Estimates, from a fitted model

For each compound: ML-estimated characteristic Debye temperature [kelvin]; ML-estimated volume per atom [Å³]; ML-estimated polycrystalline shear modulus [GPa]; ML-estimated melting point [kelvin]; ML-estimated thermal conductivity [W/(m K)]
Ir₄Sb₁₂Te: 266, 24.5, 61, 1453, 7.4
Sn₀.₉₂Hf₀.₀₈O₂: 541, 11.88, 101, 2103, 37.9
In₆RhY₆: 256, 25.4, 38.2, 1520, 12.5
AgCdInSe₃: 168, 27.6, 13.9, 1170, 0.81
Ni₃Rh: 428, 11.71, 84, 1692, 86
As₂Cr₂O₅Sc₂Zn₃: 358, 13.55, 46.7, 1657, 2.64
Fe0.77Co0.23Sb2S4: 242, 21.5, 19.2, 909, 1.27
HgMo₂Se₇Sn: 189, 23.7, 21.8, 1139, 1.21
AgSn: 187, 22.2, 20.5, 625, 55
BaFe₂Te₄: 163, 29.4, 12.6, 1176, 1.41
CCr2Si2Y2: 422, 16.20, 74, 1843, 3.92
NiSnTe: 243, 20.9, 38.6, 1138, 19.1
Ce2Pt4Sn5: 211, 22.3, 37.6, 1556, 12.4
AlGe₂Y₂: 350, 21.0, 52, 1701, 15.4
TlInSe3: 151, 28.1, 12.7, 823, 0.60
HfNi₄P₂: 410, 12.20, 83, 1736, 9.3